# Predictions of a model fitted to DFT for known or invented materials (not first-principles results)

According to ML-DFT-r2SCAN, MgAg3PbF7 [Imma] has an electronic permittivity of 3.06.